ML estimates (not calculations).

compound, method, remark, elastic modulus [GPa]
amorphous Bi40Si38Ti22 oxide, ML-r²SCAN+rVV10, a learned potential made the glass, 65
"non-crystalline potassium-calcium-phosphorus (60 at.% K, 35 at.% Ca and 5 at.% P)", ML-r²SCAN, a learned potential made the glass; the modulus is about 15% above a fully relaxed glass's, 14.4
amorphous Ni80Ti16Hf4 oxide, ML-r²SCAN+rVV10, a learned potential made the glass, 114
"titanium-gallium-tellurium-selenium glass (33 at.% Ti, 10 at.% Ga, 14 at.% Te and 43 at.% Se)", ML-r²SCAN+rVV10, a learned potential made the glass, 45.8
"germanium-antimony-tellurium glass (37 at.% Ge, 12 at.% Sb and 51 at.% Te)", ML-r²SCAN+rVV10, a learned potential made the glass, 26.9
amorphous Ge96Sn4 oxide, ML-r²SCAN+rVV10, a learned potential made the glass, 44.1
In15.5Sn11.3Al8.3La2.6O62.3 glass, ML-r²SCAN+rVV10, a learned potential made the glass, 117
Hf23La6.2Ti5.2O65.6 glass, ML-r²SCAN+rVV10, a learned potential made the glass, 128
amorphous Zr62Al38 oxynitride with 8% N, ML-r²SCAN+rVV10, a learned potential made the glass, 147
Ti16Si14.7Hf2.7O66.7 glass, ML-r²SCAN+rVV10, a learned potential made the glass, 83
Ta23.3La4.3Al3.1O69.3 glass, ML-r²SCAN+rVV10, a learned potential made the glass, 89
"non-crystalline copper-gold-lanthanum (56 at.% Cu, 24 at.% Au and 20 at.% La)", ML-r²SCAN, a learned potential made the glass; the modulus is about 15% above a fully relaxed glass's, 57
"silicon-phosphorus-tellurium-selenium glass (15 at.% Si, 4 at.% P, 75 at.% Te and 6 at.% Se)", ML-r²SCAN+rVV10, a learned potential made the glass, 17.4
"non-crystalline cobalt-iron-boron (77 at.% Co, 8 at.% Fe and 15 at.% B)", ML-r²SCAN, a learned potential made the glass; the modulus is about 15% above a fully relaxed glass's, 168
amorphous Hf66Lu17La17 oxide, ML-r²SCAN+rVV10, a learned potential made the glass, 127
La24.7Ti9.4Zr3.4O62.5 glass, ML-r²SCAN+rVV10, a learned potential made the glass, 90
amorphous Au85W15 oxide, ML-r²SCAN+rVV10, a learned potential made the glass, 48.7
Al20.8Ga10Hf7.7O61.5 glass, ML-r²SCAN+rVV10, a learned potential made the glass, 144
Zr11.3Hf10.3Ge7Si4.7O66.7 glass, ML-r²SCAN+rVV10, a learned potential made the glass, 110
glassy Bi0.49Ge0.32Zn0.19O1.565, ML-r²SCAN+rVV10, a learned potential made the glass, 55
amorphous W67Al33 oxide, ML-r²SCAN+rVV10, a learned potential made the glass, 44.3
amorphous Ge77Ga18Ta5 oxide, ML-r²SCAN+rVV10, a learned potential made the glass, 50.0
"tungsten-titanium-arsenic-selenium glass (19 at.% W, 6 at.% Ti, 16 at.% As and 59 at.% Se)", ML-r²SCAN+rVV10, a learned potential made the glass, 32.2
non-crystalline Fe8NiSi, ML-r²SCAN, a learned potential made the glass; the modulus is about 15% above a fully relaxed glass's, 149
Ti20.8Si15.7O44.4N19 glass, ML-r²SCAN+rVV10, a learned potential made the glass, 129
amorphous Hf72Zr21Sn7 oxide, ML-r²SCAN+rVV10, a learned potential made the glass, 147
Ga18.9Zn19.3Si4.7O57.1 glass, ML-r²SCAN+rVV10, a learned potential made the glass, 94
"indium-phosphorus-sulfur glass (9 at.% In, 9 at.% P and 82 at.% S)", ML-r²SCAN+rVV10, a learned potential made the glass, 14.5
amorphous Y61Hf39 oxynitride with 47% N, ML-r²SCAN+rVV10, a learned potential made the glass, 121
Si20.4La10.7P3.5O65.5 glass, ML-r²SCAN+rVV10, a learned potential made the glass, 66
"non-crystalline tantalum-niobium-gallium (67 at.% Ta, 23 at.% Nb and 10 at.% Ga)", ML-r²SCAN+rVV10, a learned potential made the glass, 136
Zr26.4Al14.2O29.7N29.7 glass, ML-r²SCAN+rVV10, a learned potential made the glass, 155